According to ML-r²SCAN+rVV10, the ZrN(100)–WS2 monolayer interface has a work of adhesion W_adh for rigid separation of 1.1 J m⁻². At the ML-r²SCAN+rVV10 level, the Mo(111)–SnS2 monolayer interface shows a work of adhesion W_adh for rigid separation of 7.9 J m⁻². At the ML-r²SCAN+rVV10 level, monolayer ZrS3 on Mo(111) shows a work of adhesion W_adh for rigid separation of 5.2 J m⁻². According to ML-r²SCAN+rVV10, the TiN(100)–PtSe2 monolayer interface has a work of adhesion W_adh for rigid separation of 1.0 J m⁻². At the ML-r²SCAN+rVV10 level, monolayer BiOI on ZrC(100) shows a work of adhesion W_adh for rigid separation of 0.4 J m⁻². At the ML-r²SCAN+rVV10 level, the Rh(111)–WSSe monolayer (S side down) interface shows a work of adhesion W_adh for rigid separation of 1.4 J m⁻². According to ML-r²SCAN+rVV10, the Ga(010)–SnSe2 monolayer interface has a work of adhesion W_adh for rigid separation of 4.6 J m⁻². At the ML-r²SCAN+rVV10 level, the TaSe2–SnS2 monolayer interface shows a work of adhesion W_adh for rigid separation of 0.2 J m⁻².